# Surrogate-model predictions for known or invented materials (not calculations)

| formula | symmetry | case | functional | remark | result |
|---|---|---|---|---|---|
| Cmcm Pd3S(001) on C2/m Sc2Si2O7(110) | - | - | ML-r2SCAN+rVV10 with HSE06 band edges | this method failed a lab check | n-type SBH 2.35 eV |
| Be₁₆Al₃Ga₉Co₃₂Ge₄ | P6₃/mmc, no. 194 | - | ML-r²SCAN | - | modulus of rigidity (G) 112 GPa |
| crystalline W₃ZrC₄ on a HfO₂ substrate | - | - | ML-r²SCAN | a learned potential made the glass | unrelaxed work of separation 1.83 J m⁻² |
| Ba₃Ca₁₃Cu₂Pd₆(111) surface | Pmm2, no. 25 | - | ML-r²SCAN | - | γ_surf 0.53 J m⁻² |
| amorphous As43N36H21 at 2.310 g/cm³ | - | - | ML-r²SCAN | a learned potential made the glass | ε(0) 10.9 |
| Te₄SnSb(11-20) surface | P-6m2, no. 187 | - | ML-RPBE | - | RPBE-calculated hydrogen adsorption energy ΔE_H* 0.20 eV |
| CaSnO₃(01-12) (R-3)/CaCO₃(0001) (R-3c) | - | - | ML-r2SCAN+rVV10 with HSE06 band edges | - | valence band step from the substrate to the film -0.05 eV |
| ScSb2 | Imma | (001) surface | ML-r²SCAN | - | workfunction 4.78 eV |